Output of a DFT surrogate for materials that may not exist (not simulated directly)

Q: What does ML-HSE06 give for trigonal SnGeAsSb (space group P3m1)?
A: The predicted band-gap energy is 0.0 eV.

Task: estimate the ML-HSE06 result for monoclinic Cd₂GeBr₂ (space group P2₁/m).
Answer: predicted band-gap energy 1.0 eV

Q: What does ML-HSE06 give for rhombohedral ZrW₃(TaO₄)₆ (space group R3)?
A: The predicted band-gap energy is 1.0 eV.

Q: What does ML-HSE06 give for Li3In3Te2O12 (space group Ia-3d)?
A: The predicted band-gap energy is 3.7 eV.